crystal, method, energy per unit interface area [J/m²]
Ni2In on Ge(110), ML-r2SCAN, 0.04